Properties predicted by machine learning:

With ML-r2SCAN+rVV10, we obtain for amorphous Sb55Se16S29 (remark: a learned potential made the glass) a mean bond length of 2.66 Å.

Calculations on the (0001) surface of CdTiO3 (cadmium titanate) (No. 148) with ML-r2SCAN meta-GGA yield a predicted gap at face of 3.3 eV.